a-P–Ga–O (27.7 at.% P, 1.2 at.% Ga and 71.1 at.% O) was studied in ML-r2SCAN (remark: a learned potential made the glass), where its static relative permittivity ε_r equals 5.29.
a-Mg–Si–Al–O (15.8 at.% Mg, 13 at.% Si, 11.8 at.% Al and 59.4 at.% O) was studied in ML-r2SCAN (remark: a learned potential made the glass), where its static relative permittivity ε_r equals 7.5.
a-AgTeS (atomic ratio Ag:Te:S = 15:63:22) was studied in ML-r2SCAN (remark: a learned potential made the glass), where its static relative permittivity ε_r equals 34.2.
Within ML-r2SCAN, a-Si–B–Al–O–N (31.1 at.% Si, 7.9 at.% B, 2.5 at.% Al, 20.5 at.% O and 38.1 at.% N) (remark: a learned potential made the glass) is found to have a static relative permittivity ε_r of 6.69.